Machine-learning estimates, not calculations

At the surrogate HSE06 level, substitutional B on the Al sublattice paired with I at an O site in θ-Al2O3 shows a binding energy (attraction positive) for B_Al(+1) + I_O(+1) → B_Al–I_O(+2) of 1.32 eV.